At the ML-r²SCAN+rVV10 with HSE06 band edges level, the Ti (0001)–monolayer GaS interface (remark: this method failed a lab check) shows a Φ_Bn of 1.71 eV.